Q: What does ML-r2SCAN give for TlTa$_{6}$Zr$_{3}$Ge$_{2}$ (Fddd, no. 70)?
A: The ε$_{1}$ at 633 nm is 2.4.

Q: What does ML-r2SCAN give for Ba4LaNb3O12 (Im-3m)?
A: The ε$_{1}$ at 633 nm is 2.0.

Task: estimate the ML-r2SCAN result for Rh$_{3}$Ga$_{22}$In$_{3}$Zn$_{7}$Ca$_{2}$ (Fmm2, no. 42).
Answer: ε$_{1}$ at 633 nm -17.1

Q: What does ML-r2SCAN give for PdRb$_{6}$Si$_{2}$ (R-3m, no. 166)?
A: The ε$_{1}$ at 633 nm is 3.0.

Q: What does ML-r2SCAN give for Ga2FeAg (P4/mmm)?
A: The ε$_{1}$ at 633 nm is -2.5.

Task: estimate the ML-r2SCAN result for Sn$_{4}$IrRhMg$_{2}$ (Amm2, no. 38).
Answer: ε$_{1}$ at 633 nm 4.1

Task: estimate the ML-r2SCAN result for PdFeW$_{2}$ (P4/nmm, no. 129).
Answer: ε$_{1}$ at 633 nm 0.2

Task: estimate the ML-r2SCAN result for Au$_{5}$Pt$_{5}$Ba$_{2}$ (Pmmm, no. 47).
Answer: ε$_{1}$ at 633 nm -0.5